Machine-learning estimates, not calculations

Compound	Theory	Remark	Work of separation [J/m2]
BiOBr (001) [P4/nmm]/Cu3NbSe4 (100) [P-43m] interface	ML-predicted r²SCAN+rVV10	-	0.5
I-42m Cu2CdSnTe4(001) on Pm-3m BaZrO3(100)	ML-predicted r²SCAN+rVV10	-	0.8
Re (10-10) [P63/mmc]/YF3 (010) [Pnma] interface	ML-predicted r²SCAN+rVV10	this method failed a lab check: work of separation	0.5
ZrSi2 (010) [Cmcm]/Ti6O (0001) [P-31c] interface	ML-predicted r²SCAN+rVV10	-	5.3
P63/mmc Er(10-10) on Pnma BeAl2O4(100)	ML-predicted r²SCAN+rVV10	this method failed a lab check: work of separation	2.6
Pnnm CrB4(101) on I4/mmm Mn3Ga(001)	ML-predicted r²SCAN+rVV10	-	4.1
Li (110) on corundum-structured Al2O3 (11−20)	ML-predicted r²SCAN+rVV10	this method failed a lab check: a work of adhesion's change between two substrates	1.5
Mo2B (211) [I4/mcm]/Ni3S2 (10-11) [R32] interface	ML-predicted r²SCAN+rVV10	-	3
Fm-3m Rh2P(111) on P63/mmc Lu(10-10)	ML-predicted r²SCAN+rVV10	-	3.6
Ti5Al2C3 (0001) [R-3m]/Sr2ZnN2 (001) [I4/mmm] interface	ML-predicted r²SCAN+rVV10	this method failed a lab check: work of separation	2.3
Fm-3m Co(100) on Pnma Co2Si(100)	ML-predicted r²SCAN+rVV10	-	4.5
Nb2AlC (0001) [P63/mmc]/AgGaSe2 (103) [I-42d] interface	ML-predicted r²SCAN+rVV10	this method failed a lab check: work of separation	3.1
P4/mbm Hf3Si2(100) on Pnma IrSi(011)	ML-predicted r²SCAN+rVV10	-	3.6
PtIn2 (111) [Fm-3m]/KYS2 (10-14) [R-3m] interface	ML-predicted r²SCAN+rVV10	this method failed a lab check: work of separation	0.7
CuRhO2 (10-14) [R-3m]/GaP (110) [F-43m] interface	ML-predicted r²SCAN+rVV10	-	1.6
NiAl (110) on AlN (10−10)	ML-predicted r²SCAN+rVV10	this method failed its lab check	2.3
Mo3Ge (100) [Pm-3n]/Ni3Se2 (11-20) [R32] interface	ML-predicted r²SCAN+rVV10	-	4.5
P-3m1 SrMg2Bi2(10-11) on P21/c Ag2SiS3(001)	ML-predicted r²SCAN+rVV10	-	0.6
V3Ge (100) [Pm-3n]/BaMoO3 (100) [Pm-3m] interface	ML-predicted r²SCAN+rVV10	-	3.2
Ni3Se2 (10-11) [R32]/PbSe (100) [Fm-3m] interface	ML-predicted r²SCAN+rVV10	this method failed a lab check: work of separation	0.8
Zr5Al3C (0001) [P63/mcm]/ThS2 (001) [Pnma] interface	ML-predicted r²SCAN+rVV10	this method failed a lab check: work of separation	2.2
TiSi2 (010) [Fddd]/LiCoO2 (0001) [R-3m] interface	ML-predicted r²SCAN+rVV10	this method failed a lab check: work of separation	0.7
Ta2AlC (0001) [P63/mmc]/Ti6O (0001) [P-31c] interface	ML-predicted r²SCAN+rVV10	-	5.6
BiO2 (100) [C2/c]/NaAlF4 (010) [Cmcm] interface	ML-predicted r²SCAN+rVV10	-	0.6
Ir2Si (010) [Pnma]/Sr3BiN (110) [Pm-3m] interface	ML-predicted r²SCAN+rVV10	this method failed a lab check: work of separation	1.5
PrH2 (111) [Fm-3m]/Ag2GeS3 (100) [Cmc21] interface	ML-predicted r²SCAN+rVV10	this method failed a lab check: work of separation	1.3
RbO (001) [Immm]/CuGaSe2 (101) [I-42d] interface	ML-predicted r²SCAN+rVV10	-	0.4
P63/m Nb3Se4(10-10) on P-3m1 HfSe2(0001)	ML-predicted r²SCAN+rVV10	this method failed a lab check: work of separation	0.8
MoO2 (001) [P42/mnm]/In (001) [I4/mmm] interface	ML-predicted r²SCAN+rVV10	-	1
NiSb (10-10) [P63/mmc]/Ca2ZnN2 (110) [I4/mmm] interface	ML-predicted r²SCAN+rVV10	this method failed a lab check: work of separation	0.8
Fd-3m La2Zr2O7(110) on Pnma GeSe(001)	ML-predicted r²SCAN+rVV10	-	0.6
Cmcm HfGe2(010) on Fd-3m LaNi2(111)	ML-predicted r²SCAN+rVV10	-	2.7